These notes report only estimates from a machine-learned model of what the named methods would give, not calculations or measurements. Some random noise has been added.

The value we adopt for the ML-r2SCAN interface segregation energy (referenced to the dopant inside the semiconductor, negative if the best interface site attracts it) of the EuSi2/Si(001) interface with a single C atom replacing Si (remark: an idealized interface) is about -1.57 eV.
ML-r2SCAN predicts the segregation energy (minimum dopant energy over interface sites minus its energy within the semiconductor) for RhSb on Si(001) with a substitutional Sb atom at the interface (remark: an idealized interface) to be -0.5 eV.
Turning to As occupying one Si site at the HfN (rock salt)/Si(110) interface (remark: an idealized interface), the ML-r2SCAN best-site segregation energy amounts to -1.3 eV.
The predicted interfacial segregation energy for Li (bcc) on Ge(111) with interstitial Cr at the interface (remark: an idealized interface), using ML-r2SCAN, is about -1.4 eV.
The segregation energy that ML-r2SCAN assigns to the Ga-on-Si substitution at the Rh2Si/Si(111) interface (remark: an idealized interface) is -1.0 eV.
Result for C at a site normally held by Ge at the boundary between Ge(110) and a film of CuGa2 (remark: an idealized interface), ML-r2SCAN level, bulk-to-interface segregation energy: about -0.6 eV.
The segregation energy (best interface site versus semiconductor bulk, negative values favour pile-up) that ML-r2SCAN assigns to an interstitial Zn atom at the interface that Si(001) forms with RhGa (relaxed from COD 1540930) (remark: an idealized interface) is about -2.0 eV.
This section concerns the PtIn2/Si(001) heterointerface hosting an interstitial Mn atom (remark: an idealized interface), whose segregation energy (minimum dopant energy over interface sites minus its energy within the semiconductor) in ML-r2SCAN is about -2.1 eV.
Note on B at a site normally held by Si at the Si(001) face beneath a layer of Pt3Pb (remark: an idealized interface): segregation energy (best interface site versus semiconductor bulk, negative values favour pile-up) with ML-r2SCAN is about -0.13 eV.
What does ML-r2SCAN give for the dopant segregation energy (best interface site relative to the semiconductor interior, negative if the interface is preferred) of one C atom in place of a host Si atom at the interface that Si(111) forms with Y3Ge5 (remark: an idealized interface)? about 0.07 eV.
The short answer is that the ML-r2SCAN dopant segregation energy (positive if the dopant prefers the semiconductor interior to every interface site) for an interface between amorphous Y0.9Hf0.1O1.55 and SiGe3(001) containing the Na interstitial (remark: an idealized interface; a learned potential made the glass) is about -3.57 eV.
Next is N on a host lattice site at an interface site in the RuO2/Si(110) stack (remark: an idealized interface), where ML-r2SCAN puts the segregation energy (final minus initial energy as the dopant leaves the semiconductor interior for the best interface site) at -3.7 eV.
For the interfacial segregation energy of the Zn-on-Ge substitution at the Ge(111) face beneath a layer of Ru2Si (remark: an idealized interface), ML-r2SCAN yields about -0.9 eV.
With ML-r2SCAN, the dopant segregation energy (best interface site relative to the semiconductor interior, negative if the interface is preferred) for an interface between YAs and SiGe(001) containing Li at an interstitial site (remark: an idealized interface) is about -1.12 eV.
Next is Li at an interstitial site located at the SiGe(001)/Sr5Ge3 boundary (remark: an idealized interface), where ML-r2SCAN puts the bulk-to-interface transfer energy (dopant energy at the best interface site minus that in the semiconductor) at -0.27 eV.
At the ML-r2SCAN level, the segregation energy for an extra Mo atom between lattice sites at the junction of Li and Ge(111) (remark: an idealized interface) is about -2.2 eV.
Entry for Se occupying one Si site at the buried interface of YGe (CrB type)-covered SiGe(001) (remark: an idealized interface): ML-r2SCAN segregation energy = -2.7 eV.
For an extra W atom between lattice sites at the boundary between Si(001) and a film of Zr5Ge3 (remark: an idealized interface), ML-r2SCAN gives the energy of segregation (dopant at the optimal interface site minus dopant in the semiconductor) as about -3.0 eV.
